None of the values below was calculated or measured; each is a machine-learned estimate of what the named method would yield. Some random noise has been added.

The estimated HSE06 number for the pairing energy (neutral pair from neutral constituents, isolated defects minus complex) of a complex of a Ru interstitial and a substitutional B impurity at the Ge site (Ru_i–B_Ge) in zinc-blende Si0.5Ge0.5 (an ordered alloy) is 1.3 eV.
For reference, the estimated HSE06 binding energy of the complex (positive = bound) for neutral pair from neutral constituents for the B-Zn pair (B_i–Zn_Si) in alpha-quartz silicon(IV) oxide (P3221, #154) is 8.97 eV.
Question: For interstitial Ag next to interstitial Al in theta-Al2O3 (C2/m), what is the pairing energy (isolated defects minus complex) for neutral defects in estimated HSE06? Answer: -0.71 eV.
Result for a film of Ag(111) on YF₃(111) (β-YF3 structure) with 3.4 atoms/nm² of Mg at the interface (remark: not checked against measurements), estimated r2SCAN level, relaxed interfacial work of separation: about 1.1 J m-2.
The estimated r2SCAN number for the work of separation of the Mo(110)/SiO₂(0001) (quartz structure) interface with H impurities at 1.3e15 cm⁻² (remark: not checked against measurements) is 0.1 J m-2.
Estimated work of adhesion (energy per area to part the interface into relaxed surfaces, leaving the impurity where the energy is lower) for the Al₃Sc(111)/TaN(001) (rock salt structure) boundary decorated with S at 4.2 atoms per nm² (remark: not checked against measurements) (estimated r2SCAN): about 0.6 J m-2.
Applied to a pair made of a Br atom occupying an O lattice site and a P atom occupying an O lattice site in bixbyite In₂O₃ (Ia-3), estimated HSE06 gives the Eb (neutral defects, positive = bound) as 0.70 eV.
For a system consisting of Ge on the Si sublattice sitting between the VCoSi (relaxed from COD 8102916) film and the Si(111) surface (remark: an idealized interface), the estimated r2SCAN best-site segregation energy (interface minus semiconductor interior) is -0.1 eV.
The estimated HSE06 association energy (energy cost of separating the pair) for neutral pair from neutral constituents for interstitial B neighboring a Na dopant on a Ca site in fluorite CaF2 is about 7.4 eV.
[estimated HSE06] The binding energy (positive if they attract) (between neutral defects) for a pair made of an interstitial O atom and an In substitutional on Si (O(i)–In(Si)) in 4H-SiC is 1.22 eV.
The Eb (energy cost of separating the pair) for neutral defects obtained with estimated HSE06 for a Sc–Cd defect pair (Sc_i–Cd_Si) in zinc-blende SiGe (F-43m, an ordered alloy) is about 1.87 eV.
Within the estimated HSE06 approximation, the stepwise interstitial binding energy for the defect in Si-I made by adding the vanadium interstitial to a vacancy whose nearest neighbours include three Ge (remark: all defects neutral) takes the value 2.96 eV.
The short answer is that the estimated r2SCAN work of separation after relaxation for Pd(111) on S-terminated Ti₂SC(0001) (211 MAX structure) with an amount of B equivalent to 3/4 ML trapped beneath the film (remark: not checked against measurements) is about 1.5 J m-2.
Q: What is the estimated HSE06 binding energy of the complex (positive if bound) for neutral pair from neutral constituents for a La–Li defect pair (La_Ti–Li_i) in rutile TiO2? A: 3.4 eV.
For a system consisting of Ga(010) in contact with MgF₂(100) (rutile structure) across an interface containing P at a dose of 9.8e14 cm^-2 (remark: this method failed a lab check: a work of adhesion's change between two substrates), the estimated r2SCAN+rVV10 work of separation is about 0.3 J m-2.
